Compound, Symmetry, Method, Conduction spin splitting coefficient α [eV Å]
AgGdAs2O7, P21/c, ML-r2SCAN+SOC, 0.000